Q: What does ML-r2SCAN give for CaPtGe$_3$ (I4mm)?
A: The universal anisotropy index (5G_V/G$_R$ + K$_V$/K$_R$ − 6) is 0.136.

Q: What does ML-r²SCAN+rVV10 and r²SCAN give for CdCaMgSb$_2$ (Cmc2$_1$)?
A: The max. longitudinal piezo voltage constant g is 75 mV m/N.

Task: estimate the ML-r2SCAN result for Zr4BeB3N2 (R3m).
Answer: imaginary part of the interband dielectric function at 2 eV 15.1

Task: estimate the ML-r2SCAN result for K2MgFe4Ni6Ir2 (R-3).
Answer: magnetic moment per atom 0.982 μ_B/atom

Q: What does ML-r²SCAN+U give for a (20$\bar{1}$) slab of lithium cerium tetraphosphate (C2/c)?
A: The predicted surface bandgap E$_g$ is 1.69 eV.

Q: What does ML-r2SCAN give for Ga$_5$C$_3$N (P6$_3$mc)?
A: The effective hole mass for density of states calculations is 2.54 mₑ.

Task: estimate the ML-r2SCAN result for MgRhCu$_2$ (P$\bar{3}$m1).
Answer: average imaginary part of the interband relative permittivity (800–2500 nm) 28.8

Q: What does ML-r2SCAN give for Ta$_2$Pt$_3$Se$_8$ (Pbam)?
A: The electron DOS effective mass is 0.95 mₑ.